| crystal | space group | theory | ΔH$_f$ [eV per atom] |
|---|---|---|---|
| NiFe$_7$Ge$_{16}$ | Fm-3m | ML-r2SCAN meta-GGA | 0.14 |